Approximate values from a learned model for materials that may not exist (not calculations)

Q: What does ML-r2SCAN+rVV10 give for hexagonal KAs$_4$O$_6$I (P6/mmm, no. 191) (remark: without LO-TO splitting)?
A: The highest optical phonon frequency at Γ is 793 cm^-1.

Q: What does ML-r2SCAN, from the Fermi surface give for BaTaB3 (Pm-3m)?
A: The mean plasma frequency is 3.70 eV.

Task: estimate the ML-HSE06 result for orthorhombic Sr$_3$ZrSe$_5$ (Pmma, no. 51).
Answer: formation energy -1.98 eV/atom

Task: estimate the ML-GW (G₀W₀@r2SCAN) result for monoclinic Rb$_2$TlF$_3$ (C2/m, no. 12).
Answer: predicted band-gap energy 6.64 eV

Q: What does ML-HSE06 give for tetragonal hafnium titanate(110) (I4$_1$/amd, no. 141) (from the bulk band edges)?
A: The ionisation energy is 9.00 eV.

Q: What does ML-r²SCAN give for hexagonal NaZn(CO$_3$)F (P$\bar{6}$c2, no. 188)?
A: The static ε$_r$ is 7.0.

Task: estimate the ML-r2SCAN+rVV10 result for Bi$_2$Te$_2$Se (2L) (remark: this method failed a lab check).
Answer: W$_{sep}$ 0.294 J m-2

Task: estimate the ML-r2SCAN+rVV10 result for a Pb(111)/TaN-terminated ε-TaN-structured TaN(0001) stack (remark: this method failed a lab check).
Answer: ideal work of separation 1.13 J m-2

Task: estimate the ML-r2SCAN+rVV10 with HSE06 band edges result for the trigonal La$_2$O$_2$S(0001)/hexagonal AlN(11$\bar{2}$0) interface.
Answer: hole barrier from La$_2$O$_2$S into AlN -0.36 eV

Task: estimate the ML model of the study of a defect (r2SCAN+rVV10, against HSE06's band edges) result for an O substitutional on Sb (OSb) in monoclinic Sr$_3$ScSb$_3$ (P2$_1$/c, no. 14) (remark: further charges may be stable).
Answer: defect formation energy (DFE) with E$_F$ at the center of the band gap, under defect-favoring growth conditions 1.95 eV

Q: What does ML-PBEsol give for the (100) surface of YOsSc3 (I4mm)?
A: The work function φ is 3.11 eV.

Q: What does ML-HSE06 give for orthorhombic Lu$_6$Al$_5$Bi$_3$O$_{21}$ (Pnma, no. 62)?
A: The predicted band-gap energy is 4.32 eV.

Task: estimate the ML-r2SCAN+rVV10 with HSE06 band edges result for the α-BiTaO$_4$(110)/orthorhombic Si$_2$CN$_4$(100) interface.
Answer: hole barrier from BiTaO$_4$ into Si$_2$CN$_4$ -0.95 eV

Task: estimate the ML-r2SCAN+rVV10 with HSE06 band edges result for As vacancy in Ca2MgAs2 (Cmc21) (in the growth that favours it most) (remark: further charges may be stable).
Answer: formation energy ΔE$_f$ with the Fermi level at the center of the bandgap 0.98 eV

Q: What does ML-r²SCAN give for Rh in dilute solid solution in hexagonal nickel (P6$_3$/mmc, no. 194)?
A: The enthalpy of dissolution of the solute from its elemental form is 0.14 eV.

Task: estimate the ML model of a dielectric-dependent hybrid with spin–orbit coupling result for the β-(In$_{0.25}$Ga$_{0.75}$)$_2$O$_3$–β-Al$_{0.75}$In$_{0.5}$Ga$_{0.75}$O$_3$ heterointerface, strained to β-Al$_{0.5}$Ga$_{1.5}$O$_3$ (001) (remark: this method failed a lab check).
Answer: hole barrier from β-In$_{0.5}$Ga$_{1.5}$O$_3$ into β-Al$_{0.75}$In$_{0.5}$Ga$_{0.75}$O$_3$ 0.03 eV